The numbers that follow are not calculations or measurements: all are machine-learned estimates of what the specified method would give. Some random noise has been added.

The ML-predicted r2SCAN+rVV10 functional places the relaxed separation work (lower of the values for leaving the impurity on the film or on the substrate) for Re(0001) on anti-anatase-type Mo2N(001) with B at 0.87 monolayer coverage where the two meet (remark: this method has passed no lab check, and failed one on pairs that react) at about 4.3 J/m2.
For an overlayer of Ni(111) on Hf-ended orthorhombic perovskite-type SrHfO3(101) with 1.3e15 atoms/cm² of B at the buried interface (remark: this method failed a lab check: a work of adhesion's change between two substrates), we find the ML-predicted r2SCAN+rVV10 work of separation (relaxed, with the impurity staying on whichever surface gives the lower energy) to be 1.7 J/m2.
The value we adopt for the ML-predicted r2SCAN+rVV10 work of separation (relaxed, with the impurity staying on whichever surface gives the lower energy) of Cu(001) bonded to VN(110) (rock salt structure) with 8.4 atoms/nm² of Cr in between (remark: this method has passed no lab check, and failed one on pairs that react) is 3.4 J/m².
For an interface holding 13.2 atoms/nm² of S between Li(110) and Nb-ended NbB2(0001) (aluminium diboride structure) (remark: not checked against measurements), ML-predicted r2SCAN gives the relaxed work of separation as 2.3 J/m2.
Estimated impurity-modified work of separation for the Nb(110)/YF3(010) (β-YF3 structure) interface after the addition of C at 3/4 monolayer coverage (remark: not checked against measurements) (ML-predicted r2SCAN): about 0.2 J/m².
Within ML-predicted r2SCAN+rVV10, the film-substrate work of separation (including relaxation, with the impurity remaining on the surface where it is more stable) for LaOCl(001) (matlockite structure) coated with Nb(110), with B at a dose of 3.0e14 cm^-2 at the boundary (remark: this method failed a lab check: a work of adhesion's change between two substrates) comes to 0.7 J/m2.
What does ML-predicted r2SCAN+rVV10 give for the interfacial work of separation of the Au(111)-on-Ta-ended ε-Fe2N-type Ta2N(0001) interface carrying 5.2 S atoms per square nanometre (remark: this method has passed no lab check, and failed one on pairs that react)? about 1.2 J/m2.
The entry for an interface holding an amount of C equivalent to 1.71 ML between Ca(111) and Ti-ended Ti2AlC(0001) (211 MAX structure) (remark: not checked against measurements) records the ML-predicted r2SCAN relaxed separation work as 3.2 J/m2.
Using ML-predicted r2SCAN+rVV10, we find that the work of separation (relaxed separated slabs minus the joined interface, per unit area, with the impurity on its preferred side) for Ni(001) bonded to delafossite-type PdCoO2(01-12) with 8.7e14 C atoms per square centimetre in between (remark: this method has passed no lab check, and failed one on pairs that react) is about 1.6 J/m2.
For Al-ended 211 MAX-type Ti2AlC(0001) coated with TiN(001), with C impurities at 9.3e14 cm⁻² at the boundary (remark: this method has passed no lab check, and failed one on pairs that react), the interfacial work of separation expected from ML-predicted r2SCAN+rVV10 is 0.6 J/m².
Applied to the Cu(111)/shcherbinaite-type V2O5(001) stack with 0.79 ML of N between the layers (remark: this method failed a lab check: a work of adhesion's change between two substrates), ML-predicted r2SCAN+rVV10 gives the work of separation (relaxed separated slabs minus the joined interface, per unit area, with the impurity on its preferred side) as 0.4 J/m2.
Next is a layer of Zn(0001) on a substrate of AlF3(01-12) (rhombohedral trifluoride structure) with a sheet density of 1.0e15 Mn atoms per cm² sandwiched between them (remark: not checked against measurements), where ML-predicted r2SCAN puts the work of separation (relaxed separated slabs minus the joined interface, per unit area, with the impurity on its preferred side) at about 0.2 J/m².
If ML-predicted r2SCAN+rVV10 is used for Ag(001) on ZrO2(001) (tetragonal zirconia structure) with 7.7e14 atoms/cm² of F where the two meet (remark: this method failed a lab check: a work of adhesion's change between two substrates), the resulting relaxed work of separation (impurity left on the energetically preferred surface) is 1.41 J/m2.
The ML-predicted r2SCAN data give the work of separation (relaxed, with the impurity staying on whichever surface gives the lower energy) for an overlayer of Pd(001) on CdF2(111) (fluorite structure) with B at an areal density of 7.2 nm^-2 at the buried interface (remark: not checked against measurements) as about 0.63 J/m².
For the relaxed adhesion energy (work per area to split the interface, minimized over which surface keeps the impurity) of delafossite-type PdCoO2(01-12) covered first with C at a coverage of 1.10 ML and then with Ag(001) (remark: not checked against measurements), ML-predicted r2SCAN yields about 0.57 J/m2.
At the ML-predicted r2SCAN+rVV10 level, the work of separation (relaxed, with the impurity staying on whichever surface gives the lower energy) for an interface holding a sheet density of 1.2e15 Al atoms per cm² between Nb(110) and scheelite-type LiYF4(101) (remark: this method failed a lab check: a work of adhesion's change between two substrates) is 0.96 J/m2.
